Surrogate-model predictions

Ga$_{2}$O$_{3}$ (C2/m), diffusion of gallium-site cadmium via gallium vacancies, β-phase, charge state -4
functional: surrogate HSE06
migration barrier: 2.04 eV

Al$_{2}$O$_{3}$ (R$\bar{3}$c), arsenic hopping between interstitial positions, corundum, charge state +1
functional: ML-predicted r2SCAN
migration barrier: 2.16 eV

CdTe (F$\bar{4}$3m), phosphorus hopping between interstitial positions, zinc-blende, charge state +1
functional: ML-predicted r2SCAN
migration barrier: 0.62 eV

ZnS (F-43m), Ta migration by the interstitial mechanism, zinc-blende, charge +1
functional: surrogate r2SCAN
migration barrier: 1.14 eV

ordered Hf$_{0.5}$Zr$_{0.5}$O$_{2}$ (Pc), nitrogen hopping between interstitial positions, ordered ferroelectric, charge state -1
functional: estimated r2SCAN
migration barrier: 0.89 eV

La$_{2}$O$_{3}$ (P$\bar{3}$m1), chlorine hopping between interstitial positions, hexagonal, charge state +1
functional: ML-predicted r2SCAN
migration barrier: 1.3 eV

GaSb (F-43m), Zr migration by the interstitial mechanism, zinc-blende, charge +1
functional: ML-r2SCAN
migration barrier: 1.58 eV

SiC (P63mc), Mg migration by the vacancy mechanism, 4H, on Si's site, paired with a vacancy of Si, charge +2
functional: estimated r2SCAN
migration barrier: 4.64 eV